Estimates, from a fitted model

Columns: ML-estimated bandgap [eV]; ML-estimated modulus of compression [GPa]
Rb2ZnSi3Ag2S9: 3.1, 29.1
KSnS$_{3}$ (potassium tin sulfide): 2.2, 21.9
Ga$_{3}$SbAs$_{2}$: 0.9, 68
FeTe$_{0.88}$S$_{0.12}$: 0.50, 36.5
Sr$_{0.6}$Ba$_{0.4}$Yb$_{2}$O$_{4}$ (strontium barium ytterbium oxide): 4.3, 120
As$_{2}$O$_{2.95}$Cl$_{0.05}$: 4.0, 19.5
Be$_{0.96}$Zn$_{0.04}$O (beryllium zinc oxide): 9.3, 203
TiO0.05S1.95: 0.77, 45.2
Bi0.83Sb1.17Se3: 0.9, 34.8
lead pyroarsenate (Imma, No. 74): 3.8, 68
Rb2Cu3(Ga4O7)4: 2.9, 144
strontium orthogermanate: 5.1, 88
CsCl$_{0.98}$Br$_{0.02}$: 8.0, 18.0
Co$_{3}$As$_{8}$Te$_{3}$Mo$_{3}$: 0.28, 103
Sr8.007Ge2.043Bi7.8695Si0.0795Se24: 0.72, 40.8
Sr$_{2}$PtSnO$_{6}$ (strontium platinum tin oxide): 2.5, 163
CaZr(AsO$_{4}$)$_{2}$: 4.8, 86
ZnCa$_{3}$(SCl$_{2}$)$_{2}$: 4.4, 36.6
LiSrAlCl$_{6}$ (lithium strontium aluminum chloride) (P$\bar{3}$1c, No. 163): 7.7, 25.4
Re$_{0.7}$Na$_{0.3}$O$_{3}$ (rhenium sodium oxide): 3.6, 20.7
CaRu$_{0.13}$Ti$_{0.87}$O$_{3}$ (calcium ruthenium titanium oxide): 2.3, 177
Ge$_{1.92}$Sb$_{2}$Si$_{0.08}$Te$_{5}$ (P$\bar{3}$m1, No. 164): 0.52, 38.0
LaRh$_{3}$O$_{6}$ (lanthanum rhodium oxide): 1.1, 187
BaBi$_{4}$Te$_{7}$ (barium bismuth telluride): 0.25, 35.3
In$_{1.6}$Cu$_{0.4}$Se$_{2.5}$ (indium copper selenide): 1.1, 37.6
Mn(BiO2)2: 2.2, 53
BaBiBr$_{0.2}$Cl$_{0.8}$O$_{2}$: 3.5, 40.3
Rb3La3P4Se0.5S15.5: 3.1, 26.3
In$_{0.3}$Ga$_{1.7}$HgS$_{4}$ (indium gallium mercury sulfide): 2.8, 46.0
Cs$_{2}$Mg$_{2}$Tl$_{2}$GeO$_{8}$: 2.7, 61
Sb$_{0.25}$P$_{0.75}$: 0.39, 37.7
Sr$_{2}$B$_{2}$PH$_{3}$Cl$_{18}$: 5.2, 13.1